Machine-learning estimates, not calculations

{"formula": "monoclinic HfO₂", "sg": "P2₁/c", "case": "Beᵢ–Sn(Hf) pair", "xc": "ML-estimated HSE06", "Eb (positive = bound) for (Sn(Hf)–Beᵢ)⁰ from Sn(Hf)⁰ + Beᵢ⁰ [eV]": 1.25}
{"formula": "zinc-blende AsB", "case": "boron-vacancy-assisted migration of boron-site potassium, singly positive", "xc": "ML-HSE06", "migration barrier [eV]": 3.72}